# Properties predicted by machine learning for possibly hypothetical materials (not first-principles results)

Sr3Ga6Bi5 (space group Immm, #71), (1 2 3) slab | ML-r2SCAN | work function φ: 3.71 eV
Rh3Pd2B2 (space group C2/m, #12) | ML-r2SCAN | plasma frequency ωp: 4.21 eV